| Formula | Functional | Ec − EF at the interface [eV] |
|---|---|---|
| Cr(110) on BaF2(110) (fluorite structure) | ML-r2SCAN+rVV10 with HSE06 band edges | 2.62 |
| Ag(001) on CaCO3(10−14) (calcite structure) | ML-r2SCAN+rVV10 with HSE06 band edges | 3.50 |
| Pb(111) on CaTiO3(100) (orthorhombic perovskite structure) | ML-r2SCAN+rVV10 with HSE06 band edges | 0.23 |
| chromium(110)/magnesium titanate (0001) | ML-r2SCAN+rVV10 with HSE06 band edges | 0.70 |
| chromium(110)/quartz-type germanium dioxide (0001) | ML-r2SCAN+rVV10 with HSE06 band edges | 0.93 |
| Ag(001) on BeO(10−10) (wurtzite structure) | ML-r2SCAN+rVV10 with HSE06 band edges | 5.08 |
| tin(100)/hafnium silicate (100) | ML-r2SCAN+rVV10 with HSE06 band edges | 2.50 |
| potassium(110)/aluminum fluoride (112̄0) | ML-r2SCAN+rVV10 with HSE06 band edges | 1.25 |
| Pt(001) on BaO(001) (rock salt structure) | ML-r2SCAN+rVV10 with HSE06 band edges | 1.65 |
| Pt(111) on MgO(001) (rock salt structure) | ML-r2SCAN+rVV10 with HSE06 band edges | 4.45 |
| gallium(010)/polar orthorhombic hafnia-type hafnium oxide (110) | ML-r2SCAN+rVV10 with HSE06 band edges | 2.34 |
| Ag(001) on SrF2(111) (fluorite structure) | ML-r2SCAN+rVV10 with HSE06 band edges | 3.40 |
| CuZn(110)/gallium phosphate (011̄2) | ML-r2SCAN+rVV10 with HSE06 band edges | 2.45 |
| lead(001)/strontium fluoride (111) | ML-r2SCAN+rVV10 with HSE06 band edges | 3.50 |
| silver(111)/Zr-terminated calcium zirconate (010) | ML-r2SCAN+rVV10 with HSE06 band edges | 2.34 |
| iridium(001)/magnesium fluoride (110) | ML-r2SCAN+rVV10 with HSE06 band edges | 3.62 |
| platinum(001)/brookite-type titanium dioxide (001) | ML-r2SCAN+rVV10 with HSE06 band edges | 1.12 |
| Pd(111) on HfO2(210) (polar orthorhombic hafnia structure) | ML-r2SCAN+rVV10 with HSE06 band edges | 3.38 |
| palladium(111)/niobium pentoxide (110) | ML-r2SCAN+rVV10 with HSE06 band edges | 1.68 |
| palladium(111)/sodium chloride (001) | ML-r2SCAN+rVV10 with HSE06 band edges | 3.19 |
| potassium(110)/zinc fluoride (110) | ML-r2SCAN+rVV10 with HSE06 band edges | 0.22 |
| Sb(0001) on MgTiO3(0001) (ilmenite structure) | ML-r2SCAN+rVV10 with HSE06 band edges | 2.99 |
| nickel monoaluminide (110)/zinc gallate (001) | ML-r2SCAN+rVV10 with HSE06 band edges | 0.59 |
| CoAl(110) on C(110) (diamond structure) | ML-r2SCAN+rVV10 with HSE06 band edges | 4.13 |
| Ga(010) on In2O3(0001) (corundum structure) | ML-r2SCAN+rVV10 with HSE06 band edges | -0.58 |
| Rh(001) on ZnTiO3(0001) (ilmenite structure) | ML-r2SCAN+rVV10 with HSE06 band edges | 2.08 |
| Cu₃Au(111)/corundum-type indium oxide (0001) | ML-r2SCAN+rVV10 with HSE06 band edges | -0.02 |
| Zr(0001) on LaAlO3(10−14) (rhombohedral perovskite structure) | ML-r2SCAN+rVV10 with HSE06 band edges | 0.94 |
| Ir(111) on HfSiO4(100) (zircon structure) | ML-r2SCAN+rVV10 with HSE06 band edges | 3.27 |
| lead(111)/tungsten trioxide (001) | ML-r2SCAN+rVV10 with HSE06 band edges | 0.28 |
| chromium(110)/sodium tantalate (001) | ML-r2SCAN+rVV10 with HSE06 band edges | 0.02 |
| Al3Sc(111) on Ta2O5(110) (B-type pentoxide structure) | ML-r2SCAN+rVV10 with HSE06 band edges | 0.98 |